Task: estimate the ML-DFT-r2SCAN result for K3CaAl3Zn2F18 [P21].
Answer: electronic polarisability 21.2 Å³ per formula unit

Q: What does ML-DFT-HSE06 give for SrMgSnO4 [Pmc21]?
A: The electronic polarisability is 9.6 Å³ per formula unit.

Task: estimate the ML-DFT-r2SCAN result for Na2In2SeO10 [P-1].
Answer: electronic polarisability 19.6 Å³ per formula unit

Q: What does ML-r2SCAN+U and HSE06 give for CaZn2F6 [P-31m]?
A: The electronic polarisability is 7.8 Å³ per formula unit.

Q: What does ML-DFT-r2SCAN give for orthorhombic magnesium scandium tin oxide Mg2Sc2Sn2O9 [Cmcm]?
A: The electronic polarisability is 20.6 Å³ per formula unit.

Q: What does ML-DFT-HSE06 give for Al3B4Sb2As5 [Cmc21]?
A: The electronic polarisability is 42.3 Å³ per formula unit.

Task: estimate the ML-DFT-HSE06 result for tetragonal calcium nickel nitride Ca2NiN2 [I4/mmm].
Answer: electronic polarisability 11.4 Å³ per formula unit

Task: estimate the ML-DFT-HSE06 result for cubic rubidium iron hydride RbFeH6 [Fm-3m].
Answer: electronic polarisability 9.7 Å³ per formula unit

Q: What does ML-DFT-HSE06 give for Ca2ZnN2 [I4/mmm]?
A: The electronic polarisability is 11.3 Å³ per formula unit.

Q: What does ML-DFT-HSE06 give for La2CoGaO6 [R-3]?
A: The electronic polarisability is 15.6 Å³ per formula unit.

Q: What does ML-DFT-HSE06 give for orthorhombic platinum tetrafluoride [Fdd2]?
A: The electronic polarisability is 6.28 Å³ per formula unit.

Task: estimate the ML-DFT-HSE06 result for orthorhombic SrAl3Fe3Ni2O12 [Cmm2].
Answer: electronic polarisability 27.7 Å³ per formula unit

Q: What does ML-DFT-HSE06 give for MgTi2(AsO4)2 [P21/c]?
A: The electronic polarisability is 19.7 Å³ per formula unit.

Task: estimate the ML-r2SCAN+U and HSE06 result for MnGaInF6 [P312].
Answer: electronic polarisability 11.4 Å³ per formula unit

Q: What does ML-DFT-HSE06 give for monoclinic tin chloride Sn3Cl8 [P21/c]?
A: The electronic polarisability is 33.8 Å³ per formula unit.

Task: estimate the ML-DFT-HSE06 result for monoclinic zinc aluminum rhodium sulfide Zn2AlRh3S8 [P2].
Answer: electronic polarisability 42.9 Å³ per formula unit

Task: estimate the ML-DFT-HSE06 result for trigonal Ba3Gd2Ge4O14 [P321].
Answer: electronic polarisability 36.9 Å³ per formula unit

Task: estimate the ML-DFT-HSE06 result for monoclinic MnIn2Se2S2 [C2].
Answer: electronic polarisability 27.3 Å³ per formula unit

Q: What does ML-DFT-r2SCAN give for monoclinic NaInP2O7 [P21]?
A: The electronic polarisability is 11.9 Å³ per formula unit.

Task: estimate the ML-DFT-r2SCAN result for Rb5Pr4Hf4O16F [I-4].
Answer: electronic polarisability 54.1 Å³ per formula unit

Task: estimate the ML-DFT-HSE06 result for trigonal InZr6Sn16RuO48 [P-31m].
Answer: electronic polarisability 51.5 Å³ per formula unit

Task: estimate the ML-PBEsol+U result for cubic Te6PdO8 [Fm-3m].
Answer: electronic polarisability 48.2 Å³ per formula unit

Task: estimate the ML-r2SCAN and HSE06 result for CuTiP2S7 [C2].
Answer: electronic polarisability 38.7 Å³ per formula unit

Q: What does ML-DFT-r2SCAN give for Ag2TiUO6 [R3]?
A: The electronic polarisability is 19.6 Å³ per formula unit.

Task: estimate the ML-DFT-r2SCAN result for monoclinic rubidium protactinium fluoride Rb2PaF7 [C2/c].
Answer: electronic polarisability 12.6 Å³ per formula unit

Task: estimate the ML-DFT-r2SCAN result for KCaAlF6 [P321].
Answer: electronic polarisability 7.2 Å³ per formula unit

Q: What does ML-DFT-r2SCAN give for orthorhombic SrGe2B2O8 [Pnma]?
A: The electronic polarisability is 14.3 Å³ per formula unit.

Task: estimate the ML-DFT-HSE06 result for tetragonal LuYO2Te [I4mm].
Answer: electronic polarisability 14.6 Å³ per formula unit

Q: What does ML-DFT-HSE06 give for tetragonal lithium cadmium phosphide LiCdP [P4/nmm]?
A: The electronic polarisability is 9.7 Å³ per formula unit.

Q: What does ML-DFT-r2SCAN give for Ba3Mg2Cu2As4 [P-3m1]?
A: The electronic polarisability is 50.1 Å³ per formula unit.

Q: What does ML-PBEsol+U give for GeCO3 [R-3c]?
A: The electronic polarisability is 7.3 Å³ per formula unit.

Task: estimate the ML-PBEsol+U result for Y2CuRuO6 [C2/m].
Answer: electronic polarisability 19.3 Å³ per formula unit